Estimates for ideal, clean interfaces

Within surrogate r2SCAN+rVV10, CrB(021) [Cmcm] on top of BaGeF$_{6}$(01$\bar{1}$2) [R$\bar{3}$m] (remark: this method failed a lab check: work of separation) is found to have a work of separation of 1.34 J/m².
TiN(100) [Fm$\bar{3}$m] on top of Mo$_{3}$B$_{2}$(100) [P4/mbm] was studied in surrogate r2SCAN+rVV10, where its work of separation equals 3.63 J/m².
VRh$_{3}$(100) [Pm$\bar{3}$m] on top of TaMoN(001) [P4/nmm] was studied in surrogate r2SCAN+rVV10, where its work of separation equals 2.95 J/m².
Within surrogate r2SCAN+rVV10, I4/mcm Ir3Si(101) on F-43m CdTe(111)B (remark: this method failed a lab check: work of separation) is found to have a work of separation of 1.79 J/m².
Within surrogate r2SCAN+rVV10, Ta$_{2}$C(0001) [P$\bar{3}$m1] on top of 6H SiC(0001)B (remark: this method failed a lab check: work of separation) is found to have a work of separation of 5.59 J/m².
La(001)/ZrO$_{2}$(001) (tetragonal zirconia structure) was studied in surrogate r2SCAN+rVV10 (remark: this method failed a lab check: a work of adhesion's change between two substrates), where its work of separation equals 1.63 J/m².
Within surrogate r2SCAN+rVV10, Sr(111) on ZrO2(−111) (baddeleyite structure) (remark: this method failed a lab check: a work of adhesion's change between two substrates) is found to have a work of separation of 1.01 J/m².
Within surrogate r2SCAN+rVV10, YZn(110) [Pm$\bar{3}$m] on top of Sr$_{2}$PdO$_{3}$(001) [Immm] (remark: this method failed a lab check: work of separation) is found to have a work of separation of 1.71 J/m².